{"formula": "monoclinic sodium aluminum hexafluoride", "sg": "P21/c, no. 14", "xc": "ML-HSE", "estimated electronic band gap [eV]": 9.61}
{"formula": "CaTiO3/Ba0.5Ca0.5SnO3 interface grown on NdScO3(001)", "xc": "an ML model of a dielectric-dependent hybrid + SOC", "remark": "this method failed a lab check", "VBO (CaTiO3 − Ba0.5Ca0.5SnO3) [eV]": 0.89}
{"formula": "orthorhombic RuTcV4", "sg": "Cmmm, no. 65", "xc": "ML-r²SCAN", "bulk resistivity at room temperature [micro-ohm cm]": 7.3}
{"formula": "monoclinic AgInAlLiTe2Se2", "sg": "Cc, no. 9", "xc": "ML-r²SCAN", "high-frequency dielectric constant": 6.51}